Estimates, from a fitted model

Columns: ML-estimated Young modulus [GPa]; ML-estimated volume modulus [gigapascals]; ML-estimated highest phonon frequency [cm^-1]; ML-estimated thermal conductivity [W/(cm K)]
Li2Ta3C4N 340 211 960 0.201
LaV2 46 68 270 0.070
Nd0.96Eu0.04 40 31.5 120 0.094
CrTeO4 200 116 810 0.064
Cr2P2C3 [C2/m, No. 12] 210 129 1100 0.110
Li0.9Mn0.1 15 16.3 370 0.268
Co2F10Rb3Y 69 54 500 0.0172
Nb3.58Al0.42 130 176 290 0.123